crystal & space group & case & functional & remark & result \\
\hline
SrFeAlC2 & I-4m2 & - & ML-r2SCAN & - & shear modulus of elasticity 65 GPa \\
TlKSiSe$_{4}$ & P2$_{1}$/m & - & ML-r2SCAN+rVV10 & - & estimated bandgap energy 1.3 eV \\
TiO$_{2}$(100) (P4$_{2}$/mnm)/BaB$_{2}$Se$_{6}$(001) heterointerface & - & - & ML-r2SCAN+rVV10 with HSE06 band edges & - & valence band step from BaB$_{2}$Se$_{6}$ to TiO$_{2}$ -2.1 eV \\
CrAgP$_{2}$S$_{6}$ in bilayer form & - & - & ML-r2SCAN+rVV10 & this method failed a lab check & W$_{sep}$ 0.25 J/m2 \\
film of DyH$_{2}$(111) on Pt$_{2}$Si(112) & - & - & ML-r2SCAN+rVV10 & this method failed a lab check & ideal work of separation 2.7 J/m2 \\
thallium iron sulfide (TlFe$_{2}$S$_{2}$) & I4/mmm & (001) facet & ML-r2SCAN+rVV10 & - & work function φ 3.0 eV \\
MnCoPtSn & F-43m & - & ML-r2SCAN & - & shear modulus of elasticity 60 GPa \\
tantalum palladium oxide (TaPd$_{2}$O$_{4}$) & P$\bar{1}$ & neutral $\mathrm{V_{O}}$ defect, O-rich limit & ML-r2SCAN & - & energy of formation 3.4 eV \\
hafnium thorium oxide (Hf$_{2}$ThO$_{6}$) & Immm & (110) facet & an ML model of the study of adsorption in HSE06+D4 (starting from r2SCAN's structures) & - & HSE06-D4 adsorption energy of CO -0.4 eV \\
(212)-oriented intermetallic Ca$_{4}$InSn$_{3}$ surface & Pmm2 & - & ML-r2SCAN & - & oxygen adsorption energy calculated with the r²SCAN functional -1.7 eV \\
ZrFe gate on a-ZrO$_{2}$ & - & - & ML-r2SCAN & a learned potential made the glass & unrelaxed W$_{sep}$ 3.7 J/m2 \\
K-doped hcp-Co at 700 K & - & - & ML-r2SCAN & - & grain-boundary segregation free energy ΔG$_{seg}$ -1.7 eV \\
yttrium titanium phosphide (YTiP) & P4/nmm & - & ML-r2SCAN & - & estimated bandgap energy 0.0 eV \\
intermetallic Mo$_{3}$Ir$_{2}$Ga & P$\bar{3}$m1 & - & ML-r2SCAN & - & ΔE$_{f}$ -0.2 eV/atom \\
interface of Sn$_{0.125}$Ge$_{0.875}$ with Si$_{0.0625}$Ge$_{0.84375}$Sn$_{0.09375}$ on Si$_{0.75}$Ge$_{0.25}$(001) & - & - & ML-HSE06+SOC & this method failed a lab check & conduction band step from Ge$_{0.875}$Sn$_{0.125}$ to Si$_{0.0625}$Ge$_{0.84375}$Sn$_{0.09375}$ 0.0 eV \\
Au8Gd7IrO16 & Cm & - & ML-HSE06 & - & estimated bandgap energy 2.3 eV \\